Machine-learning estimates, not calculations

* molybdenite (molybdenum disulfide) in #194, molybdenum antisite on the sulfur site paired with indium substituting for molybdenum: ML-predicted HSE complex binding energy (positive = bound) for In_Mo′ + Mo_S^{•} → (In_Mo-Mo_S)^{×} 1.12 eV
* diamond-cubic Ge in Fd-3m, Al on Ge's site next to Re on Ge's site: estimated HSE (remark: shallow levels aren't counted) (2+/+) double donor level above the valence band 0.4 eV
* C in Fd-3m, Se on C's site next to interstitial O: ML-estimated HSE complex binding energy (positive = bound) for Se_C^{••} + O_i^{×} → (Se_C-O_i)^{••} 0.14 eV
* h-boron nitride in #194, lithium in an interstitial position paired with sodium substituting for boron: ML-HSE complex binding energy (positive = bound) for EF = Ev + Eg/2 3.75 eV
* wurtzite gallium nitride, nitrogen vacancy paired with silicon substituting for gallium: estimated HSE complex binding energy (positive = bound) for EF = Ev + Eg/2 -0.93 eV
* cuprite cuprous oxide in #224, strontium diffusing interstitially, q=+2: ML-predicted HSE migration barrier 0.43 eV
* WC-type tantalum nitride in #187, diffusion of the B_Ta-V_Ta complex: ML-predicted r²SCAN migration barrier 3.01 eV
* zinc-blende GaSb in F-43m, As on Ga's site next to interstitial F: ML-estimated HSE (remark: shallow levels aren't counted) (+/0) donor level above the valence band 0.55 eV